Compound; Space group; Method; Result
Pt6RhIn; P4/mmm; ML-r2SCAN; bulk modulus 239 GPa
Au3Pd12Mo; P4/mmm; ML-r2SCAN; ΔH_f -0.06 eV per atom